| formula | symmetry | method | reflectance (650 nm) [%] |
|---|---|---|---|
| BaZnGa$_9$Sn$_2$Rh$_{10}$Au$_2$ | #107 | ML-r2SCAN | 55.4 |
| SrZr$_2$Sc$_2$ | #99 | ML-r2SCAN | 57.1 |
| HfScSiRuAu$_5$ | #189 | ML-r2SCAN | 51.8 |
| Zr$_4$C$_3$Bi | #194 | ML-r2SCAN | 53.8 |
| NdCuMn$_3$ | #107 | ML-r2SCAN | 54.7 |
| CoPtIn$_2$ | #123 | ML-r2SCAN | 46.9 |
| MoNiRh$_4$ | #10 | ML-r2SCAN | 74.5 |
| Ni$_3$CrSe$_4$ | #215 | ML-r2SCAN | 38.2 |
| SrPd$_4$ZnAl$_2$ | #166 | ML-r2SCAN | 72.6 |
| MnRh$_3$Sb$_4$ | #227 | ML-r2SCAN | 48.9 |
| TbCI | #139 | ML-r2SCAN+rVV10 | 30.0 |
| Ba$_2$RhPtIn$_4$ | #38 | ML-r2SCAN | 52.6 |
| HoB$_2$C$_2$ | #127 | ML-r2SCAN | 44.4 |
| Ni$_7$InAs$_2$ | #139 | ML-r2SCAN | 62.5 |
| PtAu$_3$ | #123 | ML-r2SCAN | 64.9 |
| HfZr$_3$RhN$_2$ | #71 | ML-r2SCAN | 53.5 |
| CaRuIn$_5$ | #123 | ML-r2SCAN | 59.4 |
| Ti2RhGe2 | P4/mbm | ML-r2SCAN | 51.7 |
| Y$_6$Te$_2$S | #63 | ML-r2SCAN | 51.8 |
| Ti$_3$NiGe$_3$Sb$_2$As$_2$ | #187 | ML-r2SCAN | 53.0 |
| Ga$_3$Cu$_2$Si$_2$Ni$_8$Pt$_3$ | #187 | ML-r2SCAN | 60.4 |
| MgV$_4$Ir$_5$ | #123 | ML-r2SCAN | 59.9 |
| La$_2$Pt$_3$CdAs$_4$ | #115 | ML-r2SCAN | 46.1 |
| Sr$_4$SnMoW$_8$ | #146 | ML-r2SCAN | 50.7 |
| As6SmY5 | C2/m | ML-r2SCAN | 38.3 |
| Sr$_{12}$Cr$_3$Ga$_6$Sb$_6$Mo$_3$Au$_5$ | #160 | ML-r2SCAN+rVV10 | 44.1 |
| Sn2NiAl3 | P63/mmc | ML-r2SCAN | 74.0 |
| PdP | R-3m | ML-r2SCAN+rVV10 | 62.9 |
| Mg$_9$Ta$_8$Al$_3$Ni$_4$ | #26 | ML-r2SCAN | 61.1 |
| Y$_2$Co$_3$AgSi$_4$ | #115 | ML-r2SCAN | 49.5 |
| Y$_3$Sn$_3$PdSi$_2$ | #189 | ML-r2SCAN | 56.5 |
| Ta$_6$TePb$_2$S$_{10}$ | #10 | ML-r2SCAN | 34.5 |